Approximate values from a learned model for real and hypothetical materials (not simulated directly)

trigonal K3AcAl2O6 (space group No. 164) by ML-r²SCAN shifted to the HSE06 gap -> absorption coefficient at 589 nm from direct transitions 0.0 per μm